Calculated results with some random noise added

ferroelectric orthorhombic hafnium(IV) oxide, W_Hf
functional: approximate HSE06 hybrid DFT
remark: some electrons of W_Hf(-4) may be the host's own
transition level above valence band (-3/-4): 5.71 eV

hexagonal lanthanum sesquioxide in P-3m1, N_O-N_O
functional: approximate HSE06 hybrid DFT
remark: N_O–N_O(+4) may not be converged; the host may rearrange around N_O(+2); a level of N_O–N_O may be missing
binding energy (positive if they attract) (N_O(+2) + N_O(+2) → N_O–N_O(+4)): 3.79 eV

Al2O3 in C2/m, P migration by the interstitial mechanism, θ-phase, charge -1
functional: approximate r2SCAN meta-GGA
remark: The lowest form's or the saddle's largest moves, in the smaller cell and then in HSE06, add up to over 0.8 Å, so HSE06's value is less sure
migration barrier (along [0 1 0]): 0.1 eV

tetragonal strontium titanium trioxide in I4/mcm, interstitial bromine diffusion, singly negative
functional: approximate r2SCAN meta-GGA
remark: r2SCAN's barrier changed by +0.34 eV from the smaller supercell to the larger, so it may not be converged in the cell's size
migration barrier (in all three dimensions): 2.84 eV

beta-gallium sesquioxide in C2/m, Sn_Ga-Zn_Ga
functional: approximate HSE06 hybrid DFT
binding energy (positive if they attract) (between neutral defects): 3.16 eV

2H-moly disulfide in P6_3/mmc, Ta_Mo-V_S
functional: approximate HSE06 hybrid DFT
remark: at or just beyond a band edge in HSE06
transition level above valence band (0/-1): -0.2 eV

β-trisilicon tetranitride, P_Si-V_N
functional: approximate HSE06 hybrid DFT
remark: P_Si–v_N can rearrange into a lower defect
binding energy (positive if they attract) (P_Si(+1) + v_N(+1) → P_Si–v_N(+2)): 0.21 eV

ZrSiO4 in I41/amd, Mg migration by the interstitial mechanism, zircon-type, charge +2
functional: approximate r2SCAN meta-GGA
migration barrier (along [0 0 1]): 0.3 eV

aluminium nitride, O_N-O_N
functional: approximate HSE06 hybrid DFT
binding energy (positive if they attract) (O_N(-1) + O_N(-1) → O_N–O_N(-2)): 0.9 eV

4H-carborundum, Al_Si-Si_C
functional: approximate HSE06 hybrid DFT
binding energy (positive if they attract) (between neutral defects): 0.65 eV

cubic diamond (carbon), Al_C-Sn_C
functional: approximate HSE06 hybrid DFT
transition level above valence band (+1/0): 3.51 eV

α-quartz silicon(IV) oxide, Al_Si-F_i
functional: approximate HSE06 hybrid DFT
remark: Al_Si–F_i can rearrange into a lower defect; F_i can rearrange into a lower defect
binding energy (positive if they attract) (Al_Si(-1) + F_i(-1) → Al_Si–F_i(-2)): -0.78 eV

hexagonal boron nitride in P6_3/mmc, V_N-mediated P_N diffusion, singly positive
functional: approximate r2SCAN meta-GGA
migration barrier (within the (0 0 1) plane): 5.04 eV

rhombohedral lanthanum aluminium oxide in R-3c, interstitial chlorine diffusion, singly negative
functional: approximate r2SCAN meta-GGA
remark: The lowest form's or the saddle's largest moves, in the smaller cell and then in HSE06, add up to over 0.8 Å, so HSE06's value is less sure
migration barrier (in all three dimensions): 0.74 eV

zinc monoxide, F_O-Si_Zn
functional: approximate HSE06 hybrid DFT
binding energy (positive if they attract) (F_O(+1) + Si_Zn(+2) → F_O–Si_Zn(+3)): -1.18 eV

zircon-type hafnium(IV) silicate, F_O-Y_Hf
functional: approximate HSE06 hybrid DFT
binding energy (positive if they attract) (between neutral defects): 6.11 eV

gallium mononitride, Al_Ga-Zn_Ga
functional: approximate HSE06 hybrid DFT
binding energy (positive if they attract) (Fermi level at the valence band's top): -0.27 eV

elemental silicon, Zn_Si-Ni_i
functional: approximate HSE06 hybrid DFT
remark: at or just beyond a band edge in HSE06
transition level above valence band (+1/0): -0.24 eV

HfZrO4 in Pc, La on Hf's site next to La on Hf's site, an ordered alloy
functional: approximate HSE06 hybrid DFT
remark: the host may rearrange around La_Hf–La_Hf(0); La_Hf–La_Hf(-2) can rearrange into a lower defect; La_Hf–La_Hf can rearrange into a lower defect
transition level above valence band (0/-2): 1.78 eV

monoclinic zirconium(IV) oxide, Cl_O-Sc_Zr
functional: approximate HSE06 hybrid DFT
remark: the host may rearrange around Cl_O(+3)
binding energy (positive if they attract) (Cl_O(+3) + Sc_Zr(-1) → Cl_O–Sc_Zr(+2)): 1.31 eV

aluminium arsenide, O_As-O_As
functional: approximate HSE06 hybrid DFT
remark: the host may rearrange around O_As–O_As(-2)
binding energy (positive if they attract) (O_As(-1) + O_As(-1) → O_As–O_As(-2)): 0.47 eV

germanium, Ga_Ge-V_Ge
functional: approximate HSE06 hybrid DFT
binding energy (positive if they attract) (Ga_Ge(-1) + v_Ge(-1) → Ga_Ge–v_Ge(-2)): 0.06 eV

indium gallium zinc oxide in P2/m, Al_Ga-V_Ga, ordered alloy
functional: approximate HSE06 hybrid DFT
remark: the host may rearrange around Al_Ga–v_Ga(0); Al_Ga–v_Ga can rearrange into a lower defect; the host may rearrange around v_Ga(0); v_Ga can rearrange into a lower defect
binding energy (positive if they attract) (Al_Ga(0) + v_Ga(0) → Al_Ga–v_Ga(0)): 0.31 eV

wurtzite beryllium monoxide in P6_3mc, interstitial antimony diffusion, triply positive
functional: approximate r2SCAN meta-GGA
remark: In r2SCAN a form with the displaced host atom further from the guest, or the host further rearranged, lies up to 0.1 eV below the lowest compact form
migration barrier (in all three dimensions): 2.32 eV

zinc-blende GaAs in F-43m, Si on Ga's site next to a vacancy of As
functional: approximate HSE06 hybrid DFT
remark: Si_Ga–v_As(-1) can rearrange into a lower defect; Si_Ga–v_As can rearrange into a lower defect
transition level above valence band (0/-1): 0.61 eV

alpha-quartz germanium(IV) oxide, Al_Ge-N_O
functional: approximate HSE06 hybrid DFT
remark: Al_Ge–N_O(+2) has rearranged away from the named sites; the host may rearrange around Al_Ge–N_O(+2)
transition level above valence band (+2/+1): 1.21 eV